formula; method; ideal work of separation (unrelaxed) [J m-2]
ML BiOI supported on Ti(101̄1); ML-r2SCAN+rVV10; 1.37
monolayer ZrNCl on MoSi2(110); ML-r2SCAN+rVV10; 0.40
ML phosphorene supported on graphite; ML-r2SCAN+rVV10; 0.34
ML α-In₂Se₃ (tetrahedral In down) supported on NbS₂; ML-r2SCAN+rVV10; 0.26
ML phosphorene supported on Ru(101̄0); ML-r2SCAN+rVV10; 5.21
ML WSe₂ supported on ZrC(100); ML-r2SCAN+rVV10; 0.49
monolayer SnS on Cu(110); ML-r2SCAN+rVV10; 1.42
ML WS₂ supported on Ta(110); ML-r2SCAN+rVV10; 1.81